# A fitted model's guesses for known or invented materials (not simulated directly)

orthorhombic Nd4O3F6 (Ama2) was studied in ML-r2SCAN+rVV10, where its valence band DOS mass equals 6.1 m0.
Within ML-r2SCAN+U, rhombohedral Sr3Co2O8 (R-3m) is found to have a valence band DOS mass of 6.8 m0.
tetragonal SrCdSbH (P4/nmm) was studied in ML-r2SCAN+rVV10, where its valence band DOS mass equals 1.13 m0.
triclinic CoTa2F12 (P-1) was studied in ML-r2SCAN+U, where its valence band DOS mass equals 19.1 m0.